Surrogate-model predictions

Compound	Theory	Remark	Work of separation [J/m²]
film of CrB(111) on CrO2(101)	surrogate r²SCAN+rVV10	-	3
film of InN(10-10) on BaZnO2(10-10)	surrogate r²SCAN+rVV10	-	1.7
film of ScAlN2(100) [wurtzite (11-20)] on ZnGa2O4(111)	surrogate r²SCAN+rVV10	-	3.2
P-62m Pt2Ge(10-10) on Pbcn Rh2O3(100)	surrogate r²SCAN+rVV10	this method failed a lab check: work of separation	2.1
film of HfB2(11-20) on MgPd(110)	surrogate r²SCAN+rVV10	-	3
film of Fe3C(010) on Nb5N6(0001)	surrogate r²SCAN+rVV10	-	2.8
film of TiB2(10-12) on Pt(110)	surrogate r²SCAN+rVV10	-	5.3
Fm-3m InTe(100) on P42/mnm GeO2(100)	surrogate r²SCAN+rVV10	this method failed a lab check: work of separation	0.5
CuPd(110) on HfN(001) (rock salt structure)	surrogate r²SCAN+rVV10	this method has passed no lab check, and failed one on pairs that react	3.4
P63/mmc Tc(10-10) on R-3c InF3(10-11)	surrogate r²SCAN+rVV10	this method failed a lab check: work of separation	1.8
film of LaZn(110) on Mo(111)	surrogate r²SCAN+rVV10	-	3.2
film of Pd3B(001) on Pd4S(100)	surrogate r²SCAN+rVV10	-	3.2
film of HoHg(100) on Zr(0001)	surrogate r²SCAN+rVV10	-	2.9
film of SrAg5(11-21) on PrMg2(111)	surrogate r²SCAN+rVV10	-	1.8
film of AuSn(10-11) on HfS2(0001)	surrogate r²SCAN+rVV10	this method failed a lab check: work of separation	0.5
film of NbPd3(101) on Si2N2O(100)	surrogate r²SCAN+rVV10	this method failed a lab check: work of separation	3.2
film of CuScO2(11-20) on CuGaS2(101)	surrogate r²SCAN+rVV10	-	1.1
film of Cr3C(010) on MgAg(110)	surrogate r²SCAN+rVV10	-	3.4
film of Rb2Se(111) on CdAs2(110)	surrogate r²SCAN+rVV10	-	0.8
film of Pd(100) on Bi2In4S9(100)	surrogate r²SCAN+rVV10	this method failed a lab check: work of separation	1.6
Cmcm SrSn(001) on Fm-3m Ir(110)	surrogate r²SCAN+rVV10	-	3
P4/nmm ZrS(001) on Fm-3m Rh(111)	surrogate r²SCAN+rVV10	-	2.6
film of tetragonal MoO2(101) on ThN(110)	surrogate r²SCAN+rVV10	-	3.1
film of IrSi(101) on Nb5B6(010)	surrogate r²SCAN+rVV10	-	4.4